Machine-learning estimates, not calculations

| crystal | symmetry | system | functional | remark | result |
|---|---|---|---|---|---|
| silicon | - | one B atom in place of a host Si atom with one Co atom in place of a host Si atom as its nearest neighbour | ML-HSE06 | - | binding energy (positive if they attract) (Fermi level at the conduction band's bottom) -0.19 eV |
| 2H-MoS2 | P63/mmc | extra, interstitial fluorine atom paired with interstitial nitrogen | estimated HSE06 | shallow levels aren't counted | CBM-referenced depth of ε(-1/-2) 0.1 eV |
| rutile TiO2 | - | nearest-neighbor pair of a Mg_Ti substitution and fluorine at an oxygen site | surrogate HSE06 | - | energy gain upon F_O(+1) + Mg_Ti(0) → F_O–Mg_Ti(+1) 0.36 eV |
| cubic Sc2O3 | - | As on O's site next to Na on Sc's site | estimated HSE06 | shallow levels aren't counted | +3/+1 level relative to the VBM 2 eV |
| wurtzite GaN | - | Hf_Ga-Be_i pair | ML-estimated HSE06 | - | binding energy (attraction positive) for Hf_Ga(+1) + Be_i(+2) + 2 e⁻ → Hf_Ga–Be_i(+1) -0.18 eV |
| monoclinic HfO2 | - | Be at an interstitial site paired with La at a site normally held by Hf at nearest-neighbour distance | ML-estimated HSE06 | - | binding energy (positive if they attract) (La_Hf(0) + Be_i(+2) → La_Hf–Be_i(+2)) 0.29 eV |
| α-Al2O3 | - | C on O's site next to Sb on Al's site | estimated HSE06 | shallow levels aren't counted | ε(+4/+2) referenced to the valence band edge 2.07 eV |
| zinc-blende ZnSe | - | W atom occupying a Zn site beside Al in place of one Zn atom | surrogate HSE06 | - | binding energy of the neutral pair 0.57 eV |
| zinc-blende ZnS | - | Zr on Zn's site next to interstitial Na | surrogate HSE06 | - | pair binding energy for a Fermi level at mid-gap -0.82 eV |
| 2H-AlN | - | Fe on Al's site next to Ta on Al's site | ML-estimated HSE06 | - | charge-conserving binding energy for Fe_Al(-1) + Ta_Al(+1) → Fe_Al–Ta_Al(0) 1.1 eV |
| bixbyite In2O3 | - | Be_In-Ge_In complex | ML-predicted HSE06 | - | binding energy (Fermi level at the host's own trapped hole's level) -0.49 eV |
| baddeleyite (ZrO2) | - | C on O's site next to a vacancy of Zr | estimated HSE06 | shallow levels aren't counted | -2/-6 charge-state transition energy above the VBM 4.26 eV |
| h-BN | P63/mmc | Al on the B sublattice adjacent to one Li atom in place of a host B atom | estimated HSE06 | shallow levels aren't counted | transition level below conduction band (+1/0) 4.83 eV |
| tungstenite (WS2) | P63/mmc | nearest-neighbor pair of a K_W substitution and Hf replacing a W atom | surrogate HSE06 | - | binding energy associated with Hf_W(-2) + K_W(-1) → Hf_W–K_W(-3) 0.09 eV |
| HfZrO4 | Pc | complex of a vacancy left by a missing O atom and Co at an interstitial site at nearest-neighbour separation, an ordered alloy | estimated HSE06 | shallow levels aren't counted | transition level above valence band (+4/+3) 2.13 eV |
| zinc-blende Si0.5Ge0.5 | - | Si vacancy defect neighboring vanadium substituting for Ge, an ordered alloy | ML-estimated HSE06 | - | binding energy (energy released on pairing) for vanadium_Ge[-1] + Vac_Si[0] -> (vanadium_Ge–Vac_Si)[-1] 1.44 eV |
| cubic Y2O3 | - | Ga_Y substitution next to an extra, interstitial hydrogen atom | ML-predicted HSE06 | - | association energy for Ga_Y(+1) + H_i(+1) → Ga_Y–H_i(+2) 0.34 eV |
| 4H-SiC | - | P_C-Sc_C pair | ML-HSE06 | - | binding energy with pair and constituents neutral 1.89 eV |
| zinc-blende GaAs | F-43m | W at a site normally held by Ga and a single Si atom replacing Ga on neighbouring sites | surrogate HSE06 | - | stabilization energy of the pair in Si_Ga(+1) + W_Ga(+1) → Si_Ga–W_Ga(+2) -0.19 eV |
| β-Si3N4 | - | Hf atom occupying a Si site paired with substitutional In on the Si sublattice | ML-predicted HSE06 | - | binding energy for all-neutral constituents 0.08 eV |
| zinc-blende InP | - | single Si atom replacing In and the K-on-In substitution on neighbouring sites | ML-predicted HSE06 | shallow levels aren't counted | +1/0 charge-state transition energy above the VBM 0.27 eV |
| α-quartz SiO2 | - | nearest-neighbour pair of interstitial Cr and the Sn_Si substitutional defect | surrogate HSE06 | - | binding energy (positive if they attract) (Sn_Si(0) + Cr_i(0) → Sn_Si–Cr_i(0)) 1.58 eV |
| cubic diamond (C) | - | first-neighbour pair formed by H at an interstitial site and K substituting for C | ML-HSE06 | shallow levels aren't counted | position of the +2/+1 level above the VBM 0.39 eV |
| rock-salt MgO | - | Sn on Mg's site next to Sn on Mg's site | surrogate HSE06 | - | neutral-state association energy 0.38 eV |
| diamond-cubic Ge | Fd-3m | 1NN complex of a single Au atom replacing Ge with the Al-on-Ge substitution | ML-predicted HSE06 | - | binding energy at E_F = mid-gap 0.31 eV |
| HfSiO4 | I41/amd | Cl at an O site paired with Sr at a Hf site | ML-HSE06 | shallow levels aren't counted | E(-1/-3) − E_VBM 6.69 eV |
| LaAlO3 | R-3c | Fe on interstitial sites in charge state +1, rhombohedral | surrogate HSE06 | - | kinetic barrier to long-range diffusion 1.86 eV |
| crystalline InGaZnO4, with Ga and Zn ordered in rows | - | W_Ga substitutional defect adjacent to the Mg_In substitutional defect | ML-predicted HSE06 | shallow levels aren't counted | position of the +2/+1 level above the VBM 2.31 eV |
| tetragonal SrTiO3 | - | nearest-neighbor pair of Nb in place of one Sr atom and Li substituting for Ti | ML-predicted HSE06 | - | reaction energy gain for Li_Ti(-1) + Nb_Sr(+3) → Li_Ti–Nb_Sr(+2) 0.45 eV |
| 2H-WSe2 | - | N on Se's site next to Sc on W's site | surrogate HSE06 | shallow levels aren't counted | -2/-3 charge-state transition energy above the VBM 1.28 eV |
| Cu2O | Pn-3m | interstitial W diffusion, cuprite, charge +3 | ML-predicted r2SCAN | - | migration barrier 1.1 eV |
| hexagonal La2O3 | P-3m1 | C_O-Re_La complex | ML-estimated HSE06 | shallow levels aren't counted | +1/0 level, VBM-referenced 3.05 eV |